{"formula": "Pd with Ba in solid solution (550 K)", "xc": "ML-DFT (r2SCAN)", "free energy of segregation to grain boundaries [eV]": -1.5}
{"formula": "film of Pd(001) on ZnWO4(010)", "xc": "ML-r2SCAN+rVV10 with HSE06 band edges", "electron barrier [eV]": 1.0}
{"formula": "Al0.3125Ga0.6875As/In0.9375Al0.0625As on GaP(001)", "xc": "ML-HSE06 + spin-orbit coupling", "remark": "this method failed a lab check", "hole barrier from the first layer into the second [eV]": -0.5}
{"formula": "Rb2La2RhS4", "sg": "Fmmm", "xc": "ML-hybrid DFT (HSE06)", "estimated band gap [eV]": 0.7}
{"formula": "NaCrO4", "sg": "C2/c", "xc": "ML-DFT (r2SCAN)", "hole mass [m_e]": 7}
{"formula": "InAs0.1875P0.8125/InP0.5625Sb0.4375 on In0.375Al0.625As(001)", "xc": "ML-HSE06 + spin-orbit coupling", "remark": "this method failed a lab check", "electron barrier from the first layer into the second [eV]": 0.1}
{"formula": "HfMgMnSe2S2", "sg": "Pm", "xc": "ML-DFT (r2SCAN)", "formation energy [eV/atom]": -1.4}
{"formula": "Y2MgGe2", "sg": "P4/mbm", "xc": "ML-DFT (r2SCAN)", "resistivity at 300 K [μΩ cm]": 35}
{"formula": "K3NaFeCl6", "sg": "C2/c", "xc": "ML-r2SCAN+U+rVV10 and HSE06", "electronic permittivity": 2.6}
{"formula": "BaCaVF6", "sg": "P-31c", "xc": "ML-hybrid DFT (HSE06)", "estimated band gap [eV]": 3.4}
{"formula": "NiB", "sg": "Pnma", "case": "neutral B vacancy, B-rich", "xc": "ML-DFT (r2SCAN)", "formation energy [eV]": 0.1}
{"formula": "LiLuF4", "sg": "Pnma", "xc": "ML-hybrid DFT (HSE06)", "estimated band gap [eV]": 10.0}
{"formula": "Sr3CaV4O12", "sg": "Cm", "xc": "ML-hybrid DFT (HSE06)", "electronic permittivity": 6.0}
{"formula": "tetragonal Li2CN2(101) on rhombohedral RbLuSe2(10-14)", "xc": "ML-r2SCAN+rVV10", "remark": "this method failed a lab check", "work of separation [J/m²]": 0.5}
{"formula": "ordered In0.5Al0.5As", "sg": "R3m", "case": "Ir substitutional on In", "xc": "ML-hybrid DFT (HSE06)", "remark": "further charges may be stable", "transition level above valence band (0/-1) [eV]": 1.0}
{"formula": "Ti6VMn2", "sg": "C2/m", "xc": "ML-DFT (r2SCAN)", "plasma frequency [eV]": 2.8}